Estimated by a model fitted to DFT

surrogate r²SCAN+rVV10 predicts that P21 Te2O5(001) on R-3 ZnPtF6(01-12) has an interfacial work of separation of 1.02 J m⁻².